Estimated by a model fitted to DFT

tetragonal zirconia, vanadium diffusing interstitially, q = +1; surrogate r2SCAN; migration barrier: 2.16 eV